Estimates, from a fitted model

For each compound: ML-estimated high-frequency dielectric constant; ML-estimated Debye temperature [K]
SrBe2As2, 8.7 390
Zn0.2Hg0.8S, 7.8 180
In0.2432Al0.7298Te, 8.4 180
Hf₀.₉₉Cu₀.₀₁S₂, 7.1 230
Si0.97Ge0.03, 11.8 600
KScI4, 3.84 120
SnAg₃Ga₃S₇, 6.1 230
Cr₂KO₅, 3.92 330
WSe₃ (R3̄c, rhombohedral), 10.0 170
Sn₃P₄, 14.8 290
RbMnRhF6, 2.49 290
NaSe₂Y, 5.3 270
Al₂In₆Ba₇O₁₉ (P6₃/mmc, hexagonal), 3.72 330
SmGaS3, 6.4 300
CdLi₂SiSe₄, 5.1 230
HNbSiO₅, 3.65 520
Ca₂BaCl₂O₂, 3.25 330
Zn₀.₄₉Fe₀.₅₁O, 4.48 450
Co₂.₇₇Ni₀.₀₈O₄, 7.5 540
ZnTa₁.₈₁Nb₀.₁₉O₆ (P4₂/mnm, tetragonal), 4.90 460
Li₆Zr₁.₉₂Si₀.₀₈O₇, 3.44 650
SnZnK₂O₄, 3.03 330
BaSiH₆ (P1̄, triclinic), 4.08 350
MnCaCl₆ (Fm3̄m, cubic), 3.68 210